Predictions of a model fitted to DFT (not simulated directly)

Calculations on the (001) surface of C18H14ClNO4 (P-1) with ML-r²SCAN yield an ionization energy of 5.47 eV. Calculations on a (101)-oriented surface of monoclinic LiGa2Re2F15 (C2/c, monoclinic) with ML-r²SCAN+U yield an ionization energy of 7.43 eV. With ML-r²SCAN+rVV10, we obtain for a (110)-oriented surface of orthorhombic Cs3CaH5 (Immm, orthorhombic) an ionization energy of 3.50 eV. Calculations on a (22-1)-oriented surface of monoclinic K3BAs2 (C2/c, monoclinic) with ML-r²SCAN+rVV10 yield an ionization energy of 3.15 eV. Calculations on a (20-21)-oriented surface of hexagonal Ca3Bi7SbTe3O12 (P63, hexagonal) with ML-r²SCAN yield an ionization energy of 4.41 eV. With ML-r²SCAN, we obtain for a (101)-oriented surface of tetragonal elemental tin (P43212, tetragonal) an ionization energy of 4.65 eV. With ML-r²SCAN+U, we obtain for a (100)-oriented surface of tetragonal MnSnO4 (I41md, tetragonal) an ionization energy of 7.52 eV. With ML-r²SCAN+rVV10, we obtain for the (10-14) surface of Ba2NaPt3RhTe6 (R-3m) an ionization energy of 4.27 eV. Calculations on a (11-20)-oriented surface of rhombohedral In3BiP2O11 (R-3, rhombohedral) with ML-r²SCAN yield an ionization energy of 6.63 eV. With ML-r²SCAN+rVV10, we obtain for a (011)-oriented surface of orthorhombic ScSe2 (Immm, orthorhombic) an ionization energy of 5.69 eV. With ML-r²SCAN, we obtain for the (11-22) surface of Tl4Au6Se5 (P31m) an ionization energy of 5.04 eV. Calculations on a (010)-oriented surface of monoclinic AgCdAlS3 (Cc, monoclinic) with ML-r²SCAN yield an ionization energy of 6.17 eV.